* amorphous (Al2O3)0.786(GeO2)0.214: ML-r2SCAN+rVV10 (remark: a learned potential made the glass) E 156 GPa
* Lu5GaS9 (space group P-1), temp. 300 K: ML-DFT-r2SCAN κL (isotopically pure) 3.7 W/(m·K)
* Sr5Ga5Ge (space group P-6m2): ML-DFT-r2SCAN formation energy from the elements -0.53 eV/atom
* AuPb2/SiGe(001) contact: ML-r2SCAN with HSE06 band edges (remark: this method failed a lab check) Schottky barrier height for electrons 0.81 eV
* Zr4CoZn (space group P4/mcc): ML-DFT-r2SCAN Drude plasma frequency calculated with r2SCAN 2.50 eV
* Y2ScRuRh2 (space group Cmm2): ML-DFT-r2SCAN formation energy from the elements -0.71 eV/atom
* Tb2Cr3Ge2IrO13 (space group Cmcm), (041) surface: ML-r2SCAN+U surface formation energy 1.64 J/m^2
* GdSi on β-Ga2O3(-201): ML-DFT-r2SCAN interface energy per unit area -4.09 J/m^2